Estimated by a model fitted to DFT

Fd3̄m Si(111) on top of F4̄3m BeTe(111)B by surrogate r2SCAN+rVV10 → work of separation 0.91 J/m²
Pbam Ru5Si3(100) on P63/mmc Ti3AlC2(0001) by surrogate r2SCAN+rVV10 → work of separation 5.04 J/m²
P6₃/mmc WS₂(0001) on top of R3̄m MgCN₂(011̄2) by surrogate r2SCAN+rVV10 → work of separation 0.33 J/m²
Fm3̄m Yb(111) on top of Fm3̄m HfN(100) by surrogate r2SCAN+rVV10 → work of separation 1.64 J/m²
Pnma SnS(100) on top of R3̄m LaCuO₂(011̄2) by surrogate r2SCAN+rVV10 → work of separation 0.62 J/m²
Pmn2₁ WTe₂(001) on top of P6/mmm SrPd₅(112̄1) by surrogate r2SCAN+rVV10 → work of separation 1.34 J/m²
P3̄m1 Ge₂Sb₂Te₅(0001) on top of I4̄2d SiO₂(110) by surrogate r2SCAN+rVV10 → work of separation 0.33 J/m²
Fm3̄m ThN(111) on top of R3̄m AgScO₂(0001) by surrogate r2SCAN+rVV10 (remark: this method failed a lab check: work of separation) → work of separation 2.3 J/m²
Pm3̄m TiRu(111) on top of Pm3̄m HoRh(111) by surrogate r2SCAN+rVV10 → work of separation 4.07 J/m²
Pm3̄m FeCo(110) on top of P6₃/mmc ScTe(101̄0) by surrogate r2SCAN+rVV10 → work of separation 1.44 J/m²
R32 Ni3S2(10-11) on Cmce BaB2Se6(001) by surrogate r2SCAN+rVV10 (remark: this method failed a lab check: work of separation) → work of separation 0.42 J/m²
P6₃/mmc SrAgP(0001) on top of R3̄m Sr₂NBr(0001) by surrogate r2SCAN+rVV10 → work of separation 0.46 J/m²
P63/mmc Os(0001) on P21/c Pd7Se2(001) by surrogate r2SCAN+rVV10 → work of separation 3.31 J/m²
Fd3̄m LiGa(110) on top of I4̄2d CdSnAs₂(110) by surrogate r2SCAN+rVV10 (remark: this method failed a lab check: work of separation) → work of separation 1.57 J/m²
Ni(001)–GaN(112̄0) interface by surrogate r2SCAN+rVV10 (remark: this method failed its lab check) → work of separation 2.69 J/m²
P6₃/mcm Zr₅Ge₃(0001) on top of Pnma ZrGe(001) by surrogate r2SCAN+rVV10 → work of separation 2.95 J/m²